Approximate values from a learned model for materials that may not exist (not simulated directly)

Within ML-r²SCAN, Ir2HfSn (P63/mmc) is found to have a shear modulus of 65 GPa. the single-layer tungsten disulfide/platinum ditelluride interface was studied in ML-r2SCAN+rVV10 with HSE06 band edges (remark: this method failed a lab check), where its Φ_Bn equals 0.61 eV. Within ML-r2SCAN+D3, amorphous GaSiAsS (atomic ratio Ga:Si:As:S = 14:25:15:46) (remark: a learned potential made the glass) is found to have a ΔE_form of -0.40 eV/atom. Within ML-r2SCAN with HSE06 band edges, interstitial hydrogen in Sr3Mg2Cu2As4 (P-3m1) (remark: further charges may be stable) is found to have a charge-state transition level (0/-) referenced to the VBM of 0.07 eV. Co in dilute solid solution in carbon (P6_3/mmc) was studied in ML-r2SCAN+rVV10, where its solution energy referenced to the solute's elemental chemical potential equals 5.32 eV. K6TcP4 (P63mc) was studied in ML-r2SCAN+rVV10, where its ΔE_f equals -0.49 eV/atom. Within ML-r2SCAN+rVV10 with HSE06 band edges, a barium-on-sulfur antisite defect in Ba3SbTe3AsS3 (R3c) (at the chemical potential limit most favorable to the defect) (remark: further charges may be stable) is found to have a midgap formation energy of 3.36 eV. amorphous Si6Ga45S49 was studied in ML-r2SCAN+rVV10 (remark: a learned potential made the glass), where its mass per unit volume equals 3.69 g/cm3. LaZn7Al5 (Imm2) was studied in ML-r²SCAN, where its ρ(300 K) equals 16.4 μΩ·cm. Within ML-r2SCAN+rVV10 with HSE06 band edges, a nitrogen-for-tin substitution in Al4SnO7 (Pc) (at the chemical potential limit most favorable to the defect) (remark: further charges may be stable) is found to have a midgap formation energy of 4.80 eV. In3AsTe2 (Immm) was studied in ML-r²SCAN, where its estimated bandgap equals 0.00 eV. Within ML-r2SCAN+rVV10 with HSE06 band edges, the interface between rhenium (0001) and beryllium oxide (11−20) is found to have a Φ_Bn of 5.18 eV. Within ML-r2SCAN+D4, a zirconium trisulphide(001) slab (P2_1/m) is found to have a surface energy per unit area of 0.13 J/m^2. Within ML-r2SCAN+rVV10, the interface between iron (110) and Al-terminated Nb2AlC (0001) (remark: this method failed a lab check) is found to have an interfacial work of separation of 4.08 J/m^2. Within ML-r²SCAN, crystalline NiN on amorphous Al2O3 with 4.5 O/nm² between them (remark: a learned potential made the glass) is found to have an unrelaxed W_ad of 2.24 J/m^2. Within ML-r2SCAN+D3, amorphous Si42S40Te18 (remark: a learned potential made the glass) is found to have an estimated band gap excluding tail states of 2.08 eV. a CrRuZn(112) slab (I4mm) was studied in ML-r²SCAN, where its surface energy per unit area equals 2.04 J/m^2. Within ML-r2SCAN+rVV10, Fm-3m CaF2(110) on Cmc21 WP2(010) (remark: this method failed a lab check) is found to have an interfacial work of separation of 0.31 J/m^2. a rhombohedral LaSb5O12 (10-14)/α-Ta (110) stack was studied in ML-r2SCAN+rVV10 (remark: this method failed a lab check), where its interfacial work of separation equals 4.22 J/m^2. MgBeSi2Sb4 (I-4) was studied in ML-r²SCAN, where its estimated bandgap equals 0.83 eV. Within ML-r2SCAN+rVV10 with HSE06 band edges, zinc-blende zinc telluride (110) grown on monoclinic barium dititanate (10-1) is found to have an E_v(film) - E_v(substrate) of 2.44 eV. A neutral Cu vacancy in ZnCaCu (Pnma) (Cu-rich) was studied in ML-r²SCAN, where its energy of formation equals 0.59 eV. cubic rubidium oxide (111) grown on cubic antiperovskite Ca3PN (110) was studied in ML-r2SCAN+rVV10 with HSE06 band edges, where its E_v(film) - E_v(substrate) equals -1.79 eV. a Mg6Ga8Al(010) slab (Pmm2) was studied in ML-r²SCAN, where its surface energy per unit area equals 0.69 J/m^2.